Estimates for ideal, clean interfaces

According to surrogate r2SCAN+rVV10, a PdCu<sub>3</sub>(100) [Pm-3m]/Sr<sub>3</sub>SnO(100) [Pm-3m] junction has a work of separation of 2.1 J/m2. At the surrogate r2SCAN+rVV10 level, a Ni<sub>3</sub>Se<sub>2</sub>(10-11) [R32]/Ta(110) [Im-3m] junction shows a work of separation of 3.3 J/m2. According to surrogate r2SCAN+rVV10, an IrO<sub>2</sub>(100) [P4<sub>2</sub>/mnm]/LiCl(100) [Fm-3m] junction (remark: this method failed a lab check: work of separation) has a work of separation of 0.9 J/m2. At the surrogate r2SCAN+rVV10 level, a Zr(0001) coating on LiF(001) (rock salt type) (remark: this method failed a lab check: a work of adhesion's change between two substrates) shows a work of separation of 0.5 J/m2. At the surrogate r2SCAN+rVV10 level, a Ti<sub>3</sub>Al(0001) [P6<sub>3</sub>/mmc]/AgAlS<sub>2</sub>(103) [I-42d] junction (remark: this method failed a lab check: work of separation) shows a work of separation of 2.5 J/m2. According to surrogate r2SCAN+rVV10, a W(110) coating on Mo-terminated SrMoO<sub>3</sub>(001) (cubic perovskite type) (remark: this method has passed no lab check, and failed one on pairs that react) has a work of separation of 3.2 J/m2. According to surrogate r2SCAN+rVV10, a Fe<sub>3</sub>Al<sub>2</sub>Si<sub>4</sub>(010) [Cmcm]/Ca(100) [Fm-3m] junction has a work of separation of 2 J/m2. According to surrogate r2SCAN+rVV10, P6/mmm YB2(11-20) on Pnma Ni2Si(101) has a work of separation of 3.4 J/m2. According to surrogate r2SCAN+rVV10, a Cr<sub>2</sub>AlC(0001) [P6<sub>3</sub>/mmc]/TaC(100) [Fm-3m] junction has a work of separation of 3.9 J/m2. According to surrogate r2SCAN+rVV10, a NiSi<sub>2</sub>(110) [Fm-3m]/YF<sub>3</sub>(010) [Pnma] junction (remark: this method failed a lab check: work of separation) has a work of separation of 0.3 J/m2. According to surrogate r2SCAN+rVV10, R32 Ni3S2(10-11) on R-3m KLaTe2(11-20) (remark: this method failed a lab check: work of separation) has a work of separation of 0.8 J/m2. According to surrogate r2SCAN+rVV10, a HoRh(111) [Pm-3m]/Al(100) [Fm-3m] junction has a work of separation of 3.5 J/m2. At the surrogate r2SCAN+rVV10 level, I4/mmm In(110) on P63/mmc MnTe(10-10) (remark: this method failed a lab check: work of separation) shows a work of separation of 0.6 J/m2. At the surrogate r2SCAN+rVV10 level, an YCuS<sub>2</sub>(100) [Pnma]/AgLaOS(102) [P4/nmm] junction shows a work of separation of 1 J/m2. According to surrogate r2SCAN+rVV10, R-3m AgScO2(0001) on P-3m1 HfS2(0001) has a work of separation of 1 J/m2. According to surrogate r2SCAN+rVV10, a VB(010) [Cmcm]/MgGeP<sub>2</sub>(101) [I-42d] junction (remark: this method failed a lab check: work of separation) has a work of separation of 2.9 J/m2.